A fitted model's guesses for materials that may not exist (not first-principles results)

* C9H8MnO8 [P-1]: ML-r2SCAN+rVV10 energy offset between the first and second valence bands 0.18 eV
* In2P3N7 [C2], at 300 K: ML-DFT (r2SCAN) median relaxation time τ of the heat carriers 22 ps